At the ML-r²SCAN+rVV10 level, single-layer SnSe2 on a Sb(01-12) electrode shows a work of separation without relaxation of 0.38 J/m². At the ML-r²SCAN+rVV10 level, single-layer HfS2 on a PdTe2 electrode shows a work of separation without relaxation of 0.24 J/m². At the ML-r²SCAN+rVV10 level, single-layer InSe on an IrTe2 electrode shows a work of separation without relaxation of 0.28 J/m². At the ML-r²SCAN+rVV10 level, single-layer MoSi2N4 on a Cu(111) electrode shows a work of separation without relaxation of 0.44 J/m². According to ML-r²SCAN+rVV10, single-layer Bi2Se3 on an Au(100) electrode has a work of separation without relaxation of 0.76 J/m². At the ML-r²SCAN+rVV10 level, single-layer Bi2Se3 on an Ag(110) electrode shows a work of separation without relaxation of 0.84 J/m². According to ML-r²SCAN+rVV10, single-layer BiOI on a TaN(110) electrode has a work of separation without relaxation of 1.20 J/m². At the ML-r²SCAN+rVV10 level, single-layer MoS2 on a 1T-TaS2 electrode shows a work of separation without relaxation of 0.31 J/m². According to ML-r²SCAN+rVV10, single-layer ZrS3 on a Sb(01-12) electrode has a work of separation without relaxation of 0.34 J/m². At the ML-r²SCAN+rVV10 level, single-layer GaTe on a TaC(100) electrode shows a work of separation without relaxation of 0.56 J/m². According to ML-r²SCAN+rVV10, single-layer MoSSe (Se side down) on a Cu3Au(111) electrode has a work of separation without relaxation of 0.75 J/m². According to ML-r²SCAN+rVV10, single-layer MoTe2 on an IrO2(110) electrode has a work of separation without relaxation of 0.55 J/m². According to ML-r²SCAN+rVV10, monolayer GaS on Mg(10-10) has a work of separation without relaxation of 0.28 J/m². At the ML-r²SCAN+rVV10 level, single-layer PtTe2 on a Ti(10-10) electrode shows a work of separation without relaxation of 3.57 J/m². At the ML-r²SCAN+rVV10 level, monolayer BiOI on Cd(10-10) shows a work of separation without relaxation of 0.30 J/m². According to ML-r²SCAN+rVV10, single-layer GaSe on an Au(110) electrode has a work of separation without relaxation of 0.59 J/m². At the ML-r²SCAN+rVV10 level, single-layer PtS2 on a 1T-TaS2 electrode shows a work of separation without relaxation of 0.28 J/m². According to ML-r²SCAN+rVV10, single-layer PdS2 on a Zr(0001) electrode has a work of separation without relaxation of 6.73 J/m². According to ML-r²SCAN+rVV10, single-layer MoSe2 on a Sc(10-10) electrode has a work of separation without relaxation of 2.92 J/m². According to ML-r²SCAN+rVV10, single-layer ZrS3 on a Pb(111) electrode has a work of separation without relaxation of 0.42 J/m². According to ML-r²SCAN+rVV10, single-layer Sb2Te3 on a MoSi2(110) electrode has a work of separation without relaxation of 1.23 J/m². At the ML-r²SCAN+rVV10 level, single-layer HfS2 on a Tl(10-10) electrode shows a work of separation without relaxation of 0.50 J/m². At the ML-r²SCAN+rVV10 level, monolayer GaSe on Nb2CS2 shows a work of separation without relaxation of 0.28 J/m². At the ML-r²SCAN+rVV10 level, single-layer HfSe2 on an In(101) electrode shows a work of separation without relaxation of 0.48 J/m².